Estimated by a model fitted to DFT

Formula, Symmetry, Case, Functional, Migration barrier [eV]
GaSb, F-43m, "Zr migration by the vacancy mechanism, zinc-blende, on Ga's site, paired with a vacancy of Ga, charge -1", ML-predicted r²SCAN, 1.97
SiO2, P3221, "Fe migration by the interstitial mechanism, α-quartz, charge 0", ML-HSE, 0.29
orthorhombic YF3, -, "Cu interstitial migration, q=+2", surrogate r²SCAN, 1.59
GaP, -, "V_P-mediated N_P diffusion, q=-1", estimated r²SCAN, 2.57
4H-SiC, -, "Nb interstitial migration, q=+2", surrogate HSE, 2.86
CdTe, -, "V_Cd-mediated Ca_Cd diffusion, q=-2", surrogate HSE, 1.27
ZrO2, P42/nmc, "Al migration by the vacancy mechanism, tetragonal, on Zr's site, paired with a vacancy of Zr, charge -5", ML-estimated r²SCAN, 2.63
CaF2, Fm-3m, "Br migration by the interstitial mechanism, fluorite-type, charge +1", ML-estimated r²SCAN, 1.1
anatase TiO2, -, "Ta interstitial migration, q=+5", ML-predicted r²SCAN, 2.15
ZnTe, -, "H interstitial migration, q=-1", ML-predicted r²SCAN, 0.85
diamond-cubic C, -, "Si interstitial migration, q=+2", ML-r²SCAN, 2.67
hexagonal La2O3, -, "As interstitial migration, q=+1", ML-r²SCAN, 1.11
rhombohedral LaAlO3, -, "Nb interstitial migration, q=+1", ML-estimated HSE, 1.44
ZnO, -, "Sr interstitial migration, q=+2", ML-estimated r²SCAN, 0.7
Ge, Fd-3m, "Cr migration by the interstitial mechanism, diamond-cubic, charge +2", ML-estimated r²SCAN, 0.56
garnet Y3Al5O12, -, "C interstitial migration, q=+4", ML-HSE, 1.67